Estimated by a model fitted to DFT

diamond, As on C moving with a neighbouring V_C carrying total charge -1 by ML-HSE06 → energy barrier for diffusion (excluding formation) 8.56 eV
MgO in Fm-3m, Y migration by the vacancy mechanism, rock-salt, on Mg's site, paired with a vacancy of Mg, charge -1 by ML-predicted r2SCAN → migration barrier 2.93 eV
Hf0.5Zr0.5O2 in hafnia's polar orthorhombic form, with Hf and Zr in alternate (001) planes, mobile interstitial Ag in charge state 0 by ML-predicted r2SCAN → hopping barrier for long-range diffusion 1.22 eV
tetragonal ZrO2, interstitial W atom with charge +3 by ML-estimated r2SCAN → migration enthalpy 2.39 eV
InP in F-43m, vacancy-mediated Nb diffusion, zinc-blende, on In's site, paired with a vacancy of In, charge -1 by ML-HSE06 → hopping barrier for long-range diffusion 1.87 eV
Sc2O3 in Ia-3, interstitial Fe diffusion, bixbyite, charge +3 by ML-r2SCAN → migration barrier 1.55 eV
Rh in Fm-3m, vacancy-mediated Ag diffusion, fcc, on Rh's site, paired with a vacancy of Rh by ML-predicted r2SCAN → activation energy for migration 1.82 eV
Al2O3 in R-3c, -4 state of Cd_Al–V_Al pair, corundum by ML-r2SCAN → kinetic barrier to long-range diffusion 2.47 eV
hafnon, HfSiO4, C(i)^0 by ML-r2SCAN → hopping barrier for long-range diffusion 1.73 eV
LiTaO3, -1 state of O-site N with an adjacent O vacancy, rhombohedral by ML-predicted r2SCAN → activation energy for migration 3.37 eV
TiO2 in I41/amd, Se migration by the vacancy mechanism, anatase, on O's site, paired with a vacancy of O, charge 0 by ML-estimated HSE06 → kinetic barrier to long-range diffusion 2.9 eV
quartz-type GeO2, interstitial S in the -2 charge state by ML-r2SCAN → activation energy for migration 0.46 eV
Ge in Fd-3m, Ge-site H with an adjacent Ge vacancy [+1], diamond-cubic by ML-estimated HSE06 → migration enthalpy 1.15 eV
SiC in F-43m, interstitially diffusing Ru with charge 0, 3C by ML-r2SCAN → migration enthalpy 2.15 eV
CoSi2 in Fm-3m, Ti migration by the vacancy mechanism, fluorite-type, on Si's site, paired with a vacancy of Si by surrogate r2SCAN → hopping barrier for long-range diffusion 1.91 eV
TiN, Mn_N–V_N pair, rock-salt by ML-predicted r2SCAN → migration barrier 3.7 eV
Si in Fd-3m, Br migration by the interstitial mechanism, diamond-cubic, charge -1 by estimated r2SCAN → migration energy 1.02 eV
CaF2 in Fm-3m, tin hopping via vacancies, fluorite-type, on Ca's site, paired with a vacancy of Ca, charge -2 by surrogate HSE06 → migration barrier 2.01 eV
AlAs in F-43m, interstitial Cd diffusion, zinc-blende, charge 0 by ML-estimated HSE06 → migration enthalpy 0.92 eV
HfO2 in P21/c, Se_O with a neighbouring V_O in charge state 0, monoclinic by ML-predicted HSE06 → migration barrier 3.27 eV
ZnS in F-43m, Ta_Zn-V_Zn pair with charge -2, zinc-blende by ML-predicted r2SCAN → migration barrier 1.57 eV
zinc-blende GaP, interstitial Mo, q = +3 by surrogate HSE06 → hopping barrier for long-range diffusion 1.84 eV
zircon, ZrSiO4, mobile interstitial Ag, q = +2 by ML-HSE06 → hopping barrier for long-range diffusion 0.27 eV
wurtzite ZnO, +4 state of interstitial Mn atoms by ML-estimated r2SCAN → activation energy for migration 1.27 eV
SrTiO3 in I4/mcm, F migration by the vacancy mechanism, tetragonal, on O's site, paired with a vacancy of O, charge +1 by surrogate r2SCAN → migration barrier 1.66 eV
GaAs, Mn substituting Ga and migrating via a Ga vacancy with charge -1, zinc-blende by estimated HSE06 → energy barrier for diffusion (excluding formation) 2.11 eV
Ga2O3 in C2/m, interstitial Cr diffusion, β-phase, charge +2 by ML-r2SCAN → rate-limiting migration barrier 0.81 eV
zinc-blende ZnTe, diffusing Zr interstitials [+2] by estimated r2SCAN → migration barrier 1.45 eV
Cu2O in Pn-3m, 0 state of Sn on interstitial sites, cuprite by estimated HSE06 → energy barrier for diffusion (excluding formation) 0.54 eV
Ni, Ru_Ni–V_Ni complex, fcc by ML-estimated r2SCAN → migration barrier 1.44 eV
In2O3 in Ia-3, Pd_i(+1), bixbyite by ML-r2SCAN → kinetic barrier to long-range diffusion 0.62 eV
Y2O3 in Ia-3, Mg(i)^0, bixbyite by surrogate HSE06 → diffusion barrier 1.12 eV